Surrogate-model predictions for possibly hypothetical materials:

Ba2RhZn6Ga [R-3m, #166]; ML-r²SCAN; imaginary dielectric function ε2(633 nm) 17.6
Sr3Mg24Ga2Au19 [C2/m, #12]; ML-r²SCAN; imaginary dielectric function ε2(633 nm) 13.7
H18C20N4Cl2O9 [Pnma, #62]; ML-r²SCAN; Eg (r2SCAN, no SOC) 2.14 eV
CaMg4Ag [Pmma, #51]; ML-r²SCAN; LSPR quality factor −ε′/ε″ (λ = 633 nm) 1.23
MgHgS2 [R-3m, #166], at 300 K; ML-r²SCAN; median heat-carrier MFP 26.5 nm
Y2Pt5Ga5 [Pmmm, #47]; ML-r²SCAN; elastic constant C33 249 GPa
Ba8Ta7O24 [P3m1, #156]; ML-r²SCAN; volume 14.5 Å3/atom
Ga6CuNi4IrRu4 [Pmma]; ML-r²SCAN; L* (CIELAB colour) 78.4
K2Li2PbO4 [C2/m, #12]; ML-r²SCAN; integrated molar absorption coefficient of the strongest IR band 1000 km/mol
ZnCrO4 (zinc chromate) [Cmcm, #63], at 300 K; ML-r²SCAN; percentage contribution of four-phonon processes to the scattering of heat-carrying phonons 9.7
Mg3GeGa [C2/m, #12]; ML-r²SCAN; average interband ε₂ between 800 and 2500 nm 30.8
Al3Ga12PdRu8 [Amm2]; ML-r²SCAN; minimum unscreened plasma frequency 1.97 eV